# Learned estimates of DFT results for materials that may not exist (not first-principles results)

ML-r2SCAN with HSE06 band edges gives a W interstitial (W_i) in Ca3WO6 (R-3, no. 148) (remark: further charges may be stable) a donor level (1+/0) above Ev of 4.24 eV.

ML-r2SCAN+rVV10 predicts that Na(110) on top of B-terminated TaB2(0001) (aluminium diboride type) (remark: this method failed a lab check) has an ideal work of separation of 1.92 J/m^2.

ML-r2SCAN+rVV10 with HSE06 band edges predicts that P21/c Sr2B2O5(001) on I-42d CuInSe2(110) has a valence band offset of the film with respect to the substrate of -2.86 eV.

ML-r2SCAN predicts that the tin–zirconium anti-site defect pair in ZrSn2 (Cmcm, no. 63) (charge: 0) has a total energy change on exchanging the positions of two nearby atoms of 2.59 eV.

ML-r2SCAN gives the rhodium–lanthanum anti-site defect pair in La3RhSi3 (C2/m, no. 12) (charge: 0) a total energy change on exchanging the positions of two nearby atoms of 3.46 eV.

ML-r2SCAN gives Zr5In4C4 (P-3m1, no. 164) an elastic shear modulus of 65 GPa.

ML-r2SCAN predicts that CaAl2Pd (Pnma, no. 62) has a bulk modulus K of 74 GPa.

ML-r2SCAN predicts that amorphous barium niobium aluminum oxynitride (Ba0.47Nb0.4Al0.13O1.295N0.247) (remark: a learned potential made the glass) has a DC dielectric constant of 14.6.

ML-r2SCAN predicts that Zr2SiO5 (P63/mmc, no. 194) has a formation enthalpy of -3.09 eV atom⁻¹.

ML-r2SCAN+rVV10 with HSE06 band edges gives In2Se3(10-10) deposited on ZnRh2O4(110) a valence band offset of the film with respect to the substrate of 0.14 eV.

ML-r2SCAN gives Ir3PtB (C2/m, no. 12) a formation enthalpy of -0.02 eV atom⁻¹.

ML-r2SCAN+rVV10 predicts that Na(110) on top of Nb2C(01−11) (anti-CdI2 type) (remark: this method failed a lab check) has an ideal work of separation of 1.15 J/m^2.

ML-r2SCAN predicts that amorphous Fe0.87P0.09W0.04 (remark: a learned potential made the glass) has a per-atom formation energy of 0.06 eV atom⁻¹.

ML-r2SCAN predicts that CaZr4S8 (Pc) has an ωp of 2.33 eV.

ML-r2SCAN+rVV10 predicts that BiNa2GaSe4 (I-42m, no. 121) has a hole mass of 0.85 mₑ.

an ML model of the study of adsorption in HSE06+D4 (starting from r2SCAN's structures) gives Pt3Te2(0001) surface (R32, no. 155) a ΔE_ads of F (HSE06-D4) of 0.65 eV.

ML-r2SCAN+rVV10 predicts that Zr(0001) on Ga2O3(010) (β-gallia structure) (remark: this method failed a lab check) has an ideal work of separation of 3.85 J/m^2.

ML-r2SCAN+rVV10 with HSE06 band edges gives the ZrC(100)/single-layer GaS contact (remark: this method failed a lab check) an electron barrier height of 0.35 eV.

ML-r2SCANh predicts that a neutral Mg vacancy in Mg3Zn4Al4Se12 (P1) (Mg-rich) has a defect formation energy of 2.12 eV.

ML-r2SCAN with HSE06 band edges gives a Bi-on-vanadium substitution (Bi_V) in VO2F (P212121, no. 19) (remark: further charges may be stable) an acceptor level (0/1-) above Ev of 2.35 eV.

ML-r2SCAN+rVV10 predicts that amorphous As32Ge17Se34Ga17 (remark: a learned potential made the glass) has a per-atom formation energy of -0.19 eV atom⁻¹.

ML-r2SCAN+rVV10 predicts that Fm-3m CrN(100) on Amm2 CsNbO3(010) (remark: this method failed a lab check) has an ideal work of separation of 0.86 J/m^2.

ML-HSE06 + spin-orbit coupling predicts that In0.1875Al0.6875Ga0.125As/Al0.6875Ga0.3125As on AlAs0.25P0.75(001) (remark: this method failed a lab check) has a conduction band offset of the second layer with respect to the first layer of 0.07 eV.

ML-r2SCAN gives GaTiSbO6(100) surface (Imm2, no. 44) an ionization potential (IP) of 7.89 eV.